ML estimates for possibly hypothetical materials.

ML-r²SCAN run on Ti3SiTe6 [R3] finished: phonon-limited resistivity at 300 K = 146 μΩ cm
ML-r²SCAN run on Zr6O2Mo [P-62m] finished: phonon-limited resistivity at 300 K = 77 μΩ cm
ML-r²SCAN run on Ni6InAlMn2Ge [Cmcm] finished: phonon-limited resistivity at 300 K = 13.4 μΩ cm
ML-r²SCAN run on Hf8Tl3Si3CN [Cm] finished: phonon-limited resistivity at 300 K = 55 μΩ cm
ML-r²SCAN run on V3SnSe6 [P6_3/mcm] finished: phonon-limited resistivity at 300 K = 141 μΩ cm
ML-GGA-PBEsol run on AlCeSi2 [P-3m1] finished: phonon-limited resistivity at 300 K = 32.4 μΩ cm
ML-r²SCAN run on Ag8Cr2Al10Ti3 [P4mm] finished: phonon-limited resistivity at 300 K = 29.0 μΩ cm
ML-r²SCAN run on PdNiV [Pmmn] finished: phonon-limited resistivity at 300 K = 24.2 μΩ cm
ML-r²SCAN run on GaAl9Nb4C2 [I4/mcm] finished: phonon-limited resistivity at 300 K = 38.8 μΩ cm
ML-r²SCAN run on Ni3CrP4 [Pm] finished: phonon-limited resistivity at 300 K = 37.1 μΩ cm
ML-r²SCAN run on Rh3La4Se [R-3m] finished: phonon-limited resistivity at 300 K = 51 μΩ cm
ML-r²SCAN run on In2PdCa [Cmcm] finished: phonon-limited resistivity at 300 K = 15.4 μΩ cm
ML-PBEsol + spin-orbit coupling run on SnTa2Te8 [Cmcm] finished: phonon-limited resistivity at 300 K = 93 μΩ cm
ML-r²SCAN run on Ho4Al6Si3Ag21Rh [Pmm2] finished: phonon-limited resistivity at 300 K = 30.5 μΩ cm
ML-GGA-PBEsol run on Mo2Nb3Ta2Hf3C8 [I4/mmm] finished: phonon-limited resistivity at 300 K = 27.4 μΩ cm
ML-r²SCAN run on Cu2Ni2AgSi [Cmmm] finished: phonon-limited resistivity at 300 K = 7.4 μΩ cm
ML-r²SCAN run on ZnBaGe [P6_3/mmc] finished: phonon-limited resistivity at 300 K = 80 μΩ cm
ML-r²SCAN run on Mg2Pt2Ga [C2/c] finished: phonon-limited resistivity at 300 K = 17.2 μΩ cm
ML-r²SCAN run on Al2Ca [P6_3/mmc] finished: phonon-limited resistivity at 300 K = 18.7 μΩ cm
ML-r²SCAN run on Mo2V4Sc3 [P-42_1m] finished: phonon-limited resistivity at 300 K = 156 μΩ cm
ML-r²SCAN run on Hf9O2Br4 [P4/mmm] finished: phonon-limited resistivity at 300 K = 64 μΩ cm
ML-GGA-PBEsol run on MnPd3 [Pm-3m] finished: phonon-limited resistivity at 300 K = 11.6 μΩ cm
ML-GGA-PBEsol run on Sn4CaSr [F-43m] finished: phonon-limited resistivity at 300 K = 50 μΩ cm
ML-r²SCAN run on In4NiSc2Si2 [I4/mmm] finished: phonon-limited resistivity at 300 K = 26.9 μΩ cm
ML-r²SCAN run on Os3CrB8 [P6_3/mmc] finished: phonon-limited resistivity at 300 K = 10.0 μΩ cm
ML-r²SCAN run on PtPd3Ag [P6_3/mmc] finished: phonon-limited resistivity at 300 K = 13.8 μΩ cm
ML-r²SCAN run on La2Ni4InGa [P-3m1] finished: phonon-limited resistivity at 300 K = 27.9 μΩ cm
ML-r²SCAN run on Ni2SrGe [R-3m] finished: phonon-limited resistivity at 300 K = 12.0 μΩ cm
ML-r²SCAN run on Al7Ir3Tb [R-3c] finished: phonon-limited resistivity at 300 K = 31.1 μΩ cm
ML-GGA-PBEsol run on Ga4Sr3Ge4 [C2/m] finished: phonon-limited resistivity at 300 K = 71 μΩ cm
ML-r²SCAN run on Rh2Ca3Sb3 [P-31m] finished: phonon-limited resistivity at 300 K = 57 μΩ cm
ML-r²SCAN run on DyTiB4 [P6/mmm] finished: phonon-limited resistivity at 300 K = 9.3 μΩ cm